These calculated values have been blurred a little, so none is exact.

In the approximate HSE06 description of Al in place of Ga or In at the interface of In0.5Ga0.5As on InP(001) (1.43×10¹⁴ per cm²), the impurity segregation energy (interface minus bulk InP) is about 0.01 eV.
Density functional theory with approximate r2SCAN puts the E_rel (N site, GaN atomic layer 2, main interface site = 0) for Se replacing N at the interface between In₀.₂₅Ga₀.₇₅N and the GaN(0001) substrate (areal density 2.85 × 10¹⁴ cm⁻²) at about 0.3 eV.
[approximate r2SCAN+rVV10 with HSE06 band edges] The ΔEv (SiH relative to PbO) for a bilayer with PbO on top of SiH (remark: this method failed a lab check: barrier for holes) is -0.25 eV.
Checked the approximate r2SCAN interfacial segregation energy (Ge bulk reference) for Al in place of Ge or Si at the interface of Ge on Si(110) (1.59×10¹⁴ per cm²) and got about 0.1 eV.
System: F hopping between interstitial positions in C54 TiSi₂ (Fddd); functional: approximate r2SCAN; migration barrier along [3 0 1̄]: about 0.41 eV.
According to approximate r2SCAN+rVV10, the work of separation (WoS) for the orthorhombic AlGaN₂(100) [wurtzite (11-20)]/orthorhombic AlInN₂(010) [wurtzite (10-10)] interface equals 1.56 J/m².
Property: E(d = 3.43 Å) − E(nearest pair) for q = +3 (lowest found); system: the Si_{Al}–v_{O} center in corundum (Al₂O₃) (remark: Si_Al–v_O can rearrange into a lower defect); approximate r2SCAN value: -0.1 eV.
The approximate HSE06 result for the interfacial segregation energy (Si bulk reference) of phosphorus occupying Ge or Si lattice sites at the interface of Si₀.₅Ge₀.₅ on (110)-oriented silicon (areal density 1.19 × 10¹⁴ cm⁻²) (remark: the alloy is an ordered stand-in) is about 0.0 eV.
The approximate r2SCAN number for the migration barrier along [0 0 1] of diffusion of the C_{O}-v_{O} complex in α-quartz SiO₂ (P3₂21, charge state -2) (remark: The r2SCAN search in the smaller supercell gave a path whose top lies 0.4 eV above this path's highest saddle in that same cell; In r2SCAN a form with the empty site further from the guest, or the host further rearranged, lies up to 0.8 eV below the lowest compact form; The r2SCAN search in 72 sites also met a path whose top is at only about 4.2 eV; The lowest form's or the saddle's largest moves, in the smaller cell and then in HSE06, add up to over 0.8 Å, so HSE06's value is less sure) is about 4.53 eV.
For the B_{Si}–O_{C} center in 4H-SiC, we find the approximate HSE06 binding energy (positive = bound) for EF at the VBM to be about 2.0 eV.
Within the approximate HSE06 approximation, the (+1/0) donor level above the valence band for the Hf_{Zr}–Ta_{Zr} center in m-ZrO₂ takes the value 4.71 eV.
Result for Zr hopping between interstitial positions in corundum Al₂O₃ (R3̄c, charge state +4) (remark: 2 of the search's elastic bands or relaxations gave no result, which could hide a lower path), approximate HSE06 level, 3D migration energy barrier Em: 4.06 eV.
The entry for Se replacing N at the interface between Al₀.₂₅Ga₀.₇₅N and the GaN(0001) substrate (areal density 2.85 × 10¹⁴ cm⁻²) records the approximate r2SCAN impurity energy on the N sublattice in the first atomic plane of Al₀.₂₅Ga₀.₇₅N, referenced to the principal interfacial site as 0.0 eV.
The entry for the α-Zn₂SiO₄(213̄1)/SiO₂(101) [I4̄2d] interface records the approximate r2SCAN+rVV10 work of separation (WoS) as about 1.10 J/m².
The approximate HSE06 with spin–orbit coupling functional places the segregation energy E_seg from the bulk for the Ga dopant occupying Si site 10 in the amorphous Ti₀.₅₀Si₀.₅₀ contact film on Si (wide sample 10, neighboring atoms: 4 Ti and 3 Si) at about -1.11 eV.
The approximate r2SCAN with HSE06 band edges data give the ΦBn for the WIr/GaN(0001̄) contact (remark: this method failed its lab check) as 1.26 eV.
The ΦBn that approximate r2SCAN with HSE06 band edges assigns to the La₂Ni₃/InGaP₂(001) contact (remark: this method failed its lab check) is 0.99 eV.
Approximate HSE06 | Be migration by the vacancy mechanism in BAs (F-43m, zinc-blende, on B's site, paired with a vacancy of B, charge -4) (remark: The guest and the vacancy have formal charges of one sign, so they may repel, and be kept together only by the definition; In r2SCAN a form with the empty site further from the guest, or the host further rearranged, lies up to 0.3 eV below the lowest compact form; The r2SCAN search in 216 sites also met a path whose top is at only about 3.1 eV) | 3D migration energy barrier Em | 3.61 eV
